Approximate values: calculated results with some random noise added.

Checked the approximate HSE06 + SOC electron SBH shift for the As-doped a-Ti0.33Si0.67/Si contact (sample 1, dopant on Si site 12 in the film, coordination 4 Ti + 4 Si) and got 0.20 eV.
The approximate r²SCAN data give the lowest energy found at a separation of 4.71 Å relative to the nearest-neighbor pair (charge state -1) for B on Ge's site next to Si on Ge's site in diamond-cubic Ge (Fd-3m) as 0.06 eV.
Here the E_seg per defect for a (10-13) grain boundary in ruthenium containing a monovacancy at its compressed site is given by approximate r²SCAN as -1.0 eV.
According to approximate r²SCAN, the monovacancy formation energy for vacancy-mediated Zn diffusion on the Al sublattice in fcc Al (Fm-3m) equals 0.72 eV.
Estimated association energy (neutral pair from neutral constituents, > 0 is attractive) for a Sn–vacancy defect pair (SnGa–VO) in monoclinic ZnGaInO4 (P2/m, chemically ordered alloy) (approximate HSE): about 1.2 eV.
In the approximate r2SCAN+rVV10 with HSE06 band edges description of the FeB(001)/hexagonal CuAlO2(10-10) contact (remark: this method failed a lab check: a barrier's change between two metals on one substrate), the E_F − E_v at the interface is 1.66 eV.
